Estimates from a network trained on simulations for real and hypothetical materials:

When triclinic GaSi3 (space group P-1, triclinic) is calculated with ML-r²SCAN, the unscreened plasma energy of free electrons is 2.08 eV. When orthorhombic TiNiAs (space group Pnma, orthorhombic) is calculated with ML-r²SCAN, the unscreened plasma energy of free electrons is 2.27 eV.